Learned estimates of DFT results for materials that may not exist (not simulated directly).

Calculations on the junction between In0.3125Al0.6875N and AlN, coherently strained to (0001)-oriented ZnO with ML-HSE06+SOC (remark: this method failed a lab check) yield a VBM of In0.3125Al0.6875N relative to AlN of 0.3 eV.
Calculations on Sc as a dilute alloying solute in Al in P63/mmc with ML-DFT-r2SCAN yield a heat of solution with respect to the pure elemental solute of -1.2 eV.
Calculations on a neutral S vacancy (V_{S}) in TlCu3Ti2S5 in Cmcm (sulfur-rich environment) with ML-DFT-r2SCAN yield a formation enthalpy of 2.8 eV.
Calculations on Sc2InP in R-3m with ML-OFR2 yield an estimated bandgap energy of 0.0 eV.
With ML-DFT-r2SCAN, we obtain for ordered Mg1.5Zn1.5Pd4Au2 in C2/m an estimated bandgap energy of 0.0 eV.
Calculations on CrSbO2F6 in I4122 with ML-r2SCAN+U yield a ΔE_f of -2.3 eV atom⁻¹.
Calculations on BiZrS2 in P4/nmm with ML-DFT-r2SCAN yield a ΔE_f of -1.2 eV atom⁻¹.
Calculations on Ca3Mg2Pt3In in Amm2 with ML-DFT-r2SCAN yield a room-temperature resistivity of 21 uOhm cm.
Calculations on ordered Cs0.875Na0.125TiTe0.375Se2.625 in P-1 with ML-r2SCAN+rVV10, without spin-orbit coupling, averaged at 300 K, over all directions yield an average effective mass of holes of 4 mₑ.
Calculations on the (40-1) face of NdAl2Fe2Co2S in C2/m with ML-DFT-r2SCAN yield a surface energy per unit area of 1.5 J/m2.
With ML-r2SCAN+rVV10, we obtain for S0.6Sb0.29Ge0.11 glass (remark: a learned potential made the glass) a ΔE_form of -0.2 eV atom⁻¹.
Calculations on Mg0.55Ti0.45O1.45 glass with ML-r2SCAN+rVV10 (remark: a learned potential made the glass) yield a ΔE_form of -3.2 eV atom⁻¹.
Calculations on an amorphous SiO2/HfO2 gate stack with 50% Al–50% Hg oxide dipole layer with ML-DFT-r2SCAN (remark: a learned potential made the glass; this method failed a lab check; the HfO2 is largely crystalline) yield a threshold voltage shift of -0.46 V.
Calculations on ZnIr2 in Fd-3m with ML-r2SCAN+rVV10 yield an estimated bandgap energy of 0.0 eV.
Calculations on the Nb2O5(111)/La(111) interface with ML-r2SCAN+rVV10 with HSE06 band edges yield a Schottky barrier to the conduction band of 0.3 eV.
With ML-r2SCAN+U, we obtain for Cu3CrO6 in P21/m a shear modulus of elasticity of 33 GPa.
With ML-r2SCAN with HSE06's shift, we obtain for silicon boron oxynitride glass (Si0.73B0.27O1.451N0.276) (remark: a learned potential made the glass; this method failed a lab check) an estimated E_Tauc of 6.0 eV.
Calculations on ordered InP0.875Sb0.125 in F-43m with ML-DFT-HSE06 yield an estimated bandgap energy of 0.8 eV.
With ML-DFT-r2SCAN, we obtain for Ca6Mg5Al in Immm a ħω_p of 4.5 eV.
Calculations on the (110) face of HfVRu2 in Cmmm with ML-DFT-r2SCAN yield a WF of 4.0 eV.
Calculations on amorphous Al38Si35Sc27 oxide with ML-DFT-r2SCAN (remark: a learned potential made the glass) yield an estimated E_g (with band tails) of 4.3 eV.
With ML-r2SCAN+rVV10, we obtain for bilayer ThS2Br2 (remark: this method failed a lab check) an interfacial work of separation of 0.21 J/m2.
Calculations on LaTiSbO6 in P-31c with ML-DFT-HSE06 yield an electronic contribution to the dielectric constant of 4.0.
Calculations on the junction between In0.8125Ga0.1875P and In0.4375Ga0.5625As0.8125P0.1875, coherently strained to (001)-oriented InP with ML-HSE06+SOC (remark: this method failed a lab check) yield a CBM of In0.4375Ga0.5625As0.8125P0.1875 relative to In0.8125Ga0.1875P of -0.2 eV.